Crystal	Space group	Functional	Result
Ca3Sn2Bi2	Immm	ML-r2SCAN+rVV10	net magnetic moment 0.000 μB/atom
La2ZrRu4Sn2	Ima2	ML-r2SCAN	width of hyperbolic range 0.000 eV
PuAl4	Imma	ML-r2SCAN	largest spin moment within a sphere 4.87 μB
La3IrAg2	C2/m	ML-r2SCAN	interband ε2 (3 eV) 9.9
B3CoGeSe7	P6_3	ML-r2SCAN + SOC	valence spin splitting coefficient α 0.2201 eV Å
C4H7O4N7(001) surface	P-1	ML-r2SCAN+rVV10	tensile surface stress averaged over directions 0.13 N/m
O12H15N3Se	P-1	ML-r2SCAN+rVV10 shifted to the HSE06 gap	Abbe number 61.5
Pt6In5Sn	P2/m	ML-r2SCAN	interband ε2 (1.25 eV) 15.8
Y6TiSi2S14	P3	ML-r2SCAN	estimated least direct gap slope with log volume 0.95 eV
Y(OH)S	P2_1/m	ML-r2SCAN shifted to the HSE06 gap	refractive index at 589 nm 2.20
C13H16N2S	P-1	ML-r2SCAN + SOC	r2SCAN gap with the coupling 3.35 eV
Ba3Co4Ga2	C2/m	ML-r2SCAN	elastic constant (C11) 67 GPa
Hf3Au4Bi	R-3m	ML-r2SCAN	Debye temperature 151 K
Sc5SbSe4	R-3m	ML-r2SCAN	states at Fermi level with spin-orbit coupling 0.591 per eV per atom
SrIn4Ni3Ge4O18	Im-3	ML-r2SCAN	vibrational free energy (50 K) 68.4 meV/atom
Mg2SnGeN4	I-42m	ML-r2SCAN	largest shear d 6.0 pC/N